Estimates, from a fitted model

# ML-estimated hardness [GPa]; ML-estimated bulk modulus [GPa]
Cr2AlO2: 10 164
Bi0.94Sb0.06 (R-3m): 0.20 34.6
Ta<sub>2</sub>TiC: 9 222
Nd<sub>2</sub>CdGe<sub>2</sub>: 4.1 74
Ta<sub>3</sub>Mg<sub>2</sub> (P4/mbm): 4.3 116
Ta4H4C9N3: 14 127
XeCl<sub>2</sub> (I4/mmm): 0.62 7.9
Ho<sub>2</sub>SrSi<sub>3</sub>O<sub>10</sub>: 8 122
Ti3Ge: 9 119
Sc<sub>2</sub>Sn<sub>2</sub>O<sub>7</sub>: 14 206
ErHfB<sub>4</sub>: 15 215
SnZnTe: 1.8 43.3
HfZrTaTiVC<sub>5</sub>: 28 248
Ti<sub>2</sub>Al<sub>0.4</sub>Sn<sub>0.6</sub>C: 4.0 152
HfFe<sub>3</sub>W: 12 214
Cr<sub>1.4</sub>Fe<sub>0.6</sub>Si: 11 170